Machine-learning estimates, not calculations

{"compound": "monoclinic HfO2", "space_group": "P21/c", "system": "complex formed by substitutional phosphorus on the hafnium site and substitutional niobium on the hafnium site", "method": "ML-estimated HSE06", "remark": "shallow levels aren't counted", "transition level above valence band (+1/0) [eV]": 3.95}
{"compound": "monoclinic ZrO2", "space_group": "P21/c", "system": "complex formed by cobalt at an interstitial site and substitutional manganese on the zirconium site", "method": "surrogate HSE06", "binding energy (positive if they attract) (Mn_Zr(-2) + Co_i(-1) → Mn_Zr–Co_i(-3)) [eV]": 0.61}
{"compound": "GaN", "system": "rhenium diffusing interstitially, charge state +4", "method": "estimated r2SCAN", "migration barrier [eV]": 1.98}
{"compound": "AlN", "system": "complex formed by substitutional beryllium on the aluminum site and substitutional arsenic on the nitrogen site", "method": "ML-estimated HSE06", "remark": "shallow levels aren't counted", "transition level above valence band (+3/+2) [eV]": 0.64}